Estimates, from a fitted model

For each compound: ML-estimated band gap [eV]; ML-estimated formation enthalpy per atom [eV/atom]; ML-estimated melting point T_m [K]; ML-estimated thermal conductivity [W/(m K)]
Ag3Gd2KSe5 (Cmcm) is 1.70, -1.24, 1300, 0.65
CuRh0.83Sn1.17S4 (Fd-3m) is 0.93, -0.56, 1200, 1.94
MgSe0.92Te0.08 is 3.93, -1.48, 1600, 2.81
Al1.9K0.06S2.94 is 3.91, -1.37, 1300, 2.61
WZn2SO7 is 4.52, -1.82, 1100, 1.77
Ba3La6SiPt3O17 is 2.75, -2.98, 2100, 1.59
Li2Cd3(GeSe4)2 is 2.21, -0.72, 1000, 1.33
Na3PS3Te is 2.68, -0.94, 900, 0.89
HgKSBr is 2.90, -1.00, 740, 0.60
Pt0.9409Zn0.0291S2 is 0.91, -0.37, 1300, 51
Fe2Rb4Se5 is 1.23, -1.03, 1000, 1.27
V1.6As0.4P2PbO10 is 2.01, -2.29, 1300, 1.96
Zn0.1Ba0.9S is 3.44, -2.27, 1800, 1.57
RhSP is 1.38, -0.85, 1800, 21.3
Dy3.99Er0.01Si3S12 is 2.94, -1.64, 1500, 1.41
Bi10Co7I8O18 is 2.21, -1.09, 1100, 1.18
LaYb2Cs3Te6 is 1.67, -1.55, 1400, 0.76
CdCoTe2 is 0.90, -0.27, 1100, 2.47
InMgLiSe3 is 3.00, -1.13, 1200, 2.39
Al4Ni3H2O10 is 3.89, -2.40, 1800, 6.1
Cu2MnSn0.02Ge0.98S4 is 2.20, -0.58, 1200, 2.22
K1.6Cs0.4TiO3 is 4.15, -2.67, 1300, 1.56
Cd3Hg0.3Zn0.7Te4 is 1.30, -0.48, 1200, 1.37
SeSb2O6 is 3.46, -1.30, 1200, 4.18